Q: What does ML-HSE06 with spin–orbit coupling give for the InxGa1−xSb (x = 0.125)–In0.3125Ga0.6875As0.9375P0.0625 heterointerface (substrate: InP(001)) (remark: this method failed a lab check)?
A: The conduction band step from In0.125Ga0.875Sb to In0.3125Ga0.6875As0.9375P0.0625 is -0.7 eV.